Machine-learning estimates, not calculations

Within ML-HSE06, substitutional In on the Hf sublattice next to a Li_i interstitial in HfZrO4 in Pc (an ordered alloy) (remark: shallow levels aren't counted) is found to have a +1/0 level, VBM-referenced of 0.47 eV. A vanadium interstitial complexed with Si at the O position in baddeleyite (ZrO2) was studied in ML-HSE06 (remark: shallow levels aren't counted), where its (2−/3−) charge transition level below the CBM equals 0.11 eV. Within ML-predicted HSE06, the nearest-neighbour pair of the Cr interstitial and a single Cr interstitial in diamond cubic Si in Fd-3m (remark: shallow levels aren't counted) is found to have a position of the +2/+1 level above the VBM of 0.51 eV. Within ML-predicted HSE06, a complex of phosphorus in place of one carbon atom and interstitial beryllium in 4H-SiC in P63mc is found to have a neutral complex dissociation energy of 0.34 eV. The Ag-on-Ge substitution directly beside a single In atom replacing Ge in diamond-cubic Ge in Fd-3m was studied in ML-estimated HSE06 (remark: shallow levels aren't counted), where its position of the -1/-2 level above the VBM equals 0.5 eV. The Cl_O-In_Zn pair in wurtzite ZnO was studied in surrogate HSE06, where its neutral complex dissociation energy equals -0.79 eV. Within surrogate HSE06, the Se_As-Ta_Ga complex in zinc-blende GaAs (remark: shallow levels aren't counted) is found to have a +3/+2 charge-state transition energy above the VBM of 0.07 eV. The Sr_Sc-C_i pair in cubic Sc2O3 in Ia-3 was studied in ML-estimated HSE06, where its stabilization energy of the pair in Sr_Sc(-1) + C_i(+1) → Sr_Sc–C_i(0) equals 0.56 eV. Within ML-HSE06, the Al_B-Na_B pair in BN in F-43m (remark: shallow levels aren't counted) is found to have a ε(-1/-2) referenced to the valence band edge of 2.3 eV. Within ML-HSE06, the Ni_In-F_i complex in CuAu-I ordered InGaAs2 (an ordered alloy) is found to have a binding energy associated with Ni_In(-1) + F_i(-1) → Ni_In–F_i(-2) of -0.19 eV. Sc at a site normally held by Si in the first coordination shell of the Ge_Si substitutional defect in hafnon, HfSiO4 was studied in estimated HSE06 (remark: shallow levels aren't counted), where its ε(+1/0) − E_V equals 0.43 eV. Within ML-estimated HSE06, the nearest-neighbour configuration of Al substituting for Ga and the Si_N substitutional defect in wurtzite GaN (remark: shallow levels aren't counted) is found to have an energy of the 0/-1 transition above the valence band top of 1.51 eV. Within estimated HSE06, substitutional P on the O site paired with Al substituting for Sn at nearest-neighbour distance in rutile SnO2 (remark: shallow levels aren't counted) is found to have a E_C − ε(+2/0) of 0.64 eV. Fe_int in charge state +2 in ZnTe (zinc-blende) was studied in surrogate HSE06, where its energy barrier for diffusion (excluding formation) equals 0.61 eV. Within ML-HSE06, Sr occupying one Hf site immediately neighbouring substitutional Cd on the Hf site in monoclinic HfO2 in P21/c is found to have a binding energy for E_F pinned at mid-gap of -0.66 eV. Within ML-HSE06, Ge substituting for W next to a Na_i interstitial in 2H-WSe2 in P63/mmc (remark: shallow levels aren't counted) is found to have a transition level above valence band (+1/0) of 0 eV. The Si_La-Sn_La pair in hexagonal La2O3 in P-3m1 was studied in surrogate HSE06, where its binding energy (positive if they attract) (between neutral defects) equals 2.27 eV. Interstitially diffusing In with charge +3 in LaAlO3 (rhombohedral) was studied in surrogate r2SCAN, where its migration barrier equals 1.29 eV. Within estimated HSE06, P on C's site next to interstitial Cr in C in Fd-3m is found to have a neutral-state association energy of 2.56 eV. The nearest-neighbour configuration of Mg on the Ga sublattice and the Ga_Sb substitutional defect in zinc-blende GaSb was studied in surrogate HSE06, where its binding energy (Fermi level at the conduction band's bottom) equals -0.57 eV. The Cu_Si-Zn_Si complex in low quartz (SiO2) was studied in estimated HSE06 (remark: shallow levels aren't counted), where its -3/-4 ionization level above the VBM equals 4.43 eV. The nearest-neighbour configuration of a single In atom replacing Ge and one Ga atom in place of a host Ge atom in rutile GeO2 in P42/mnm was studied in estimated HSE06 (remark: shallow levels aren't counted), where its -1/-2 ionization level above the VBM equals 0.93 eV. Within ML-HSE06, As at a Te site paired with F replacing a Te atom in zinc-blende CdTe in F-43m is found to have a binding energy evaluated at the valence band's top of 0.2 eV. Ge at a site normally held by Al as a nearest neighbour of the Sn_Al substitutional defect in alpha-Al2O3 was studied in surrogate HSE06 (remark: shallow levels aren't counted), where its (-2/-4) level measured from the valence band maximum equals 7.93 eV.